RbSnBi (C222$_1$, orthorhombic) / ML-r²SCAN / r2SCAN band gap before spin-orbit correction 0.73 eV
Cs$_2$RbNpBiBr$_9$ (Fm$\bar{3}$m, cubic) / ML-r²SCAN / r2SCAN band gap before spin-orbit correction 2.00 eV
Fr$_3$K$_2$PtBr$_9$Cl$_6$ (I$\bar{4}$, tetragonal) / ML-r²SCAN / r2SCAN band gap before spin-orbit correction 1.35 eV
BaVF$_7$ (P2$_1$/m, monoclinic) / ML-r²SCAN / r2SCAN band gap before spin-orbit correction 2.84 eV